# ML estimates for known or invented materials

Cu1 Fe2 Pd2 (#12) was studied in ML-r²SCAN, where its absorptive part of the interband relative permittivity at 1.5 eV equals 24.